Estimated by a model fitted to DFT

formula & symmetry & case & functional & remark & result \\
\hline
monoclinic HfO2 & P21/c & N on O's site next to N on O's site & surrogate HSE06 & - & association energy ((N$_\text{O}$-N$_\text{O}$)$^{2-}$ from N$_\text{O}^{1-}$ + N$_\text{O}^{1-}$, positive if bound) -0.29 eV \\
hexagonal silicon carbide (SiC) & P6$_3$mc, No. 186 & V$_\text{Si}$-mediated Ta$_\text{Si}$ diffusion, 4H, q=+1 & estimated HSE06 & - & migration barrier 6.01 eV \\
tetragonal stannic oxide (SnO$_2$) & P4$_2$/mnm, No. 136 & diffusion of interstitial Mo, rutile, q=+6 & ML-r2SCAN & - & migration barrier 1.3 eV \\
monoclinic ZrO2 & P21/c & N on O's site next to Zn on Zr's site & ML-estimated HSE06 & shallow levels aren't counted & E$_c$ − ε(5+/3+) 4.6 eV \\
c-boron nitride & - & substitutional Ga on the N site next to interstitial K & surrogate HSE06 & shallow levels aren't counted & ε(1+/0) − E$_v$ 2.39 eV \\
gallium(III) arsenide (GaAs) & - & substitutional Li on the Ga site next to substitutional Y on the Ga site & ML-predicted HSE06 & shallow levels aren't counted & ε(1-/2-) − E$_v$ 0.36 eV \\
aluminum arsenide (AlAs) & - & V$_\text{As}$-mediated P$_\text{As}$ diffusion, q=+1 & ML-r2SCAN & - & migration barrier 2.5 eV \\
wurtzite ZnO & P63mc & P on O's site next to interstitial Li & ML-estimated HSE06 & shallow levels aren't counted & ε(4+/2+) − E$_v$ 0.03 eV \\